Surrogate-model predictions

## Al2O3, C atom at an interstitial site in the 0 charge state, corundum
estimated r2SCAN results
activation energy for migration: 2.67 eV